Estimated by a model fitted to DFT

According to surrogate r²SCAN+rVV10, NiS(11-20) on Tb2O2Te(101) (remark: this method failed a lab check: work of separation) has a work of separation of 1.1 J m⁻². At the surrogate r²SCAN+rVV10 level, LaPd3(110) on MoP(10-10) shows a work of separation of 3 J m⁻². According to surrogate r²SCAN+rVV10, TbZn(100) on CsAu(110) (remark: this method failed a lab check: work of separation) has a work of separation of 1.3 J m⁻². At the surrogate r²SCAN+rVV10 level, Ti2AlN(0001) on Li2PdO2(011) (remark: this method failed a lab check: work of separation) shows a work of separation of 5.1 J m⁻². According to surrogate r²SCAN+rVV10, YGa2(10-11) on VTc(110) has a work of separation of 3.4 J m⁻². At the surrogate r²SCAN+rVV10 level, PbSb2O6(10-11) on triclinic HfZrO4(101) [baddeleyite (-101)] shows a work of separation of 2 J m⁻². At the surrogate r²SCAN+rVV10 level, HoRh(110) on ZrGeO4(001) (remark: this method failed a lab check: work of separation) shows a work of separation of 2.4 J m⁻². According to surrogate r²SCAN+rVV10, ZrNi3(10-10) on Sb2Te2Se(0001) (remark: this method failed a lab check: work of separation) has a work of separation of 1.9 J m⁻². At the surrogate r²SCAN+rVV10 level, Pm-3m TiRu(110) on Pm-3m TiTc(111) shows a work of separation of 4.5 J m⁻². At the surrogate r²SCAN+rVV10 level, ScB12(100) on CoSn2(101) shows a work of separation of 1.9 J m⁻². At the surrogate r²SCAN+rVV10 level, F-43m BN(100) on Pm-3m CsCl(100) shows a work of separation of 0.4 J m⁻². According to surrogate r²SCAN+rVV10, Bi2O2Se(101) on SrCuAs(0001) has a work of separation of 1.4 J m⁻². At the surrogate r²SCAN+rVV10 level, NiSi2(110) on InTe(110) shows a work of separation of 0.9 J m⁻². At the surrogate r²SCAN+rVV10 level, ZrB12(100) on HfRu(100) shows a work of separation of 4.9 J m⁻². According to surrogate r²SCAN+rVV10, Fd-3m LaNi2(100) on Fm-3m Au(111) has a work of separation of 2.8 J m⁻². According to surrogate r²SCAN+rVV10, α-W(111) on BaS(100) (remark: this method failed a lab check: work of separation) has a work of separation of 1.3 J m⁻². At the surrogate r²SCAN+rVV10 level, Sr2Si(100) on GaS(0001) shows a work of separation of 0.7 J m⁻². At the surrogate r²SCAN+rVV10 level, P6/mmm CoSn(20-21) on P63/mmc Mg(10-10) shows a work of separation of 1.8 J m⁻². According to surrogate r²SCAN+rVV10, PdCu3(100) on tetragonal HfO2(001) (remark: this method failed a lab check: work of separation) has a work of separation of 1.2 J m⁻². At the surrogate r²SCAN+rVV10 level, the Re(0001)–YTaO4(010) interface (remark: this method failed a lab check: a work of adhesion's change between two substrates) shows a work of separation of 0.8 J m⁻². According to surrogate r²SCAN+rVV10, Ta2Ni(110) on Ta2N(10-10) has a work of separation of 4.8 J m⁻². At the surrogate r²SCAN+rVV10 level, Al(110) on PtIn2(111) shows a work of separation of 1.8 J m⁻². According to surrogate r²SCAN+rVV10, Cu2HgSiTe4(001) on LaAsTe(101) has a work of separation of 0.5 J m⁻². At the surrogate r²SCAN+rVV10 level, Cu3Sn(001) on Ti2N(111) shows a work of separation of 3 J m⁻².